{"compound": "Mg2ZnSiTeS3", "space_group": "Cm", "method": "ML-r2SCAN", "mean lattice thermal conductivity with one isotope of each element at 300 K by the Boltzmann equation in r2SCAN [W/(m K)]": 7.2}